All results below come from a machine-learned surrogate that estimates what the named method would give; none is a calculation or measurement. Some random noise has been added.

What does ML-HSE06 give for the E_bind (> 0 is attractive) for neutral pair from neutral constituents of Au on Ge's site next to interstitial Fe in diamond-cubic Ge (Fd-3m)? about 1.11 eV.
ML-HSE06 predicts the binding energy (positive if they attract) (between neutral defects) for a Ru(Ge)-Bᵢ pair in diamond-cubic germanium to be 2.6 eV.
The ML-HSE06 value of the complex binding energy for neutral pair from neutral constituents (> 0 is attractive) for the C–Ba complex (C_i–Ba_Si) in diamond cubic Si (Fd-3m, No. 227) is about 2.0 eV.
The ML-HSE06 data give the attachment energy (one extra neutral interstitial joining a neutral cluster, positive if bound) for Si-I containing aluminum at an interstitial site attached to the vacancy-centred BeV cluster as 5.2 eV.
The sequential binding energy (energy with which the preformed neutral cluster holds one further neutral interstitial) for the defect in diamond-cubic germanium (Fd-3m, cubic) made by adding an extra gold atom between lattice sites to the vacancy-centred Bi4V cluster, according to ML-HSE06, is about 1.14 eV.
We report the ML-HSE06 sequential binding energy (energy with which the preformed neutral cluster holds one further neutral interstitial) for a monovacancy with four As substituted in its first shell in diamond cubic silicon after capturing a single tungsten interstitial as 1.01 eV.
In the ML-HSE06 description of a pair made of Zr on a lattice site and a vanadium interstitial defect in elemental silicon (Si), the binding energy (positive if they attract) (between neutral defects) is about 2.0 eV.
Going by ML-HSE06, the pairing energy (> 0 is attractive) for neutral pair from neutral constituents for Zr_Si-H_i in zinc blende Si0.5Ge0.5 (ordered arrangement of the alloy atoms) should be about 1.28 eV.
System: a vacancy whose nearest neighbours include one C in diamond cubic Si (Fd-3m) with a single chlorine interstitial attached; functional: ML-HSE06; incremental binding energy (separate cluster and interstitial minus the combined complex, all neutral): 4.6 eV.
At the ML-HSE06 level, the capture energy (drop in energy on adding one neutral interstitial to the neutral cluster) for a vacancy whose nearest neighbours include four P in diamond cubic Si after capturing interstitial gold is 4.11 eV.
